Surrogate-model predictions

3C-SiC, Ta on Si moving with a neighbouring V_Si in charge state +1 by estimated HSE06 => migration barrier 5.36 eV